These calculated values have been blurred a little, so none is exact.

Property: pairing energy for (Ga_Hf–Ti_Hf)′′′′ from Ga_Hf′′ + Ti_Hf′′ (positive = bound); system: the complex formed by Ti replacing Hf and Ga replacing Hf (TiHf–GaHf) in Hf1 O4 Zr1 (Pc, an ordered alloy) (remark: some electrons of Ga_Hf–Ti_Hf(-4) may be the host's own; the host may rearrange around Ga_Hf–Ti_Hf(-4)); approximate PBE0 value: about -0.19 eV.
In this work, the ΔΦ_Bn for silicon contacted by amorphous Ti0.50Si0.50 (sample 5) with In in place of Si at site 2 of plane 3 (4 neighboring Si atoms) at the approximate r²SCAN (VASP, relaxed, spin orbit: False) level is 0.44 eV.
For Tl in place of Ge or Si at the interface of Ge on Si(111) (1.95×10¹⁴ per cm²), approximate r²SCAN gives the energy on the substitutional site in the first atomic layer of Si relative to the main interface site as about 0.2 eV.
Question: For the complex formed by N replacing O and Mg replacing Al (NO–MgAl) in theta-Al2O3 (remark: Mg_Al–N_O(+3) has rearranged away from the named sites; the host may rearrange around Mg_Al–N_O(+3)), what is the transition level ε(+3/+2) measured from the VBM in approximate r²SCAN? Answer: about 0.03 eV.
Approximate HSE06 predicts the pairing energy for (C_Si–N_i)^{•} from C_Si^{×} + N_i^{•} (positive = bound) for the complex formed by interstitial N and a C-on-Si antisite defect (N_i–C_Si) in 4H-SiC (P6_3mc) (remark: C_Si–N_i(+1) can rearrange into a lower defect; the host may rearrange around C_Si–N_i(+1); C_Si–N_i can rearrange into a lower defect; N_i can rearrange into a lower defect) to be about 2.2 eV.
Within approximate r²SCAN, the E(d = 3.68 Å) − E(nearest pair) for q = +3 (lowest found) for Zr on Sc's site next to a vacancy of O in cubic Sc2O3 (Ia-3) comes to -0.27 eV.
For reference, the approximate PBE0 transition level ε(0/-1) measured from the VBM for C on Si's site next to C on Si's site in α-quartz SiO2 (P3221) (remark: C_Si–C_Si(0) may not be converged; the host may rearrange around C_Si–C_Si(-1)) is about 6.22 eV.
Result for PbFI on WSe2 (remark: this method failed a lab check: barrier for holes), approximate r²SCAN+rVV10 with HSE06 band edges level, VBM of the bottom layer relative to the top layer: 1.40 eV.
Here the vacancy formation energy for vacancy-assisted diffusion of substitutional Mn on Al sites in fcc Al is given by approximate r²SCAN as about 1.1 eV.
The E(d = 4.52 Å) − E(nearest pair) for q = +2 (lowest found) that approximate r²SCAN assigns to Sn on Si's site next to Te on Si's site in diamond cubic Si (Fd-3m) is 0.14 eV.
